# Approximate values from a learned model for materials that may not exist (not simulated directly)

With ML-r²SCAN+rVV10, we obtain for Im-3m Na(110) on P42/mnm IrO2(101) (remark: this method failed a lab check) a separation work of 2.01 J/m2.
Calculations on Rb$_2$LaInC (P4/mmm) with ML-r²SCAN yield a shear modulus μ of 12.8 GPa.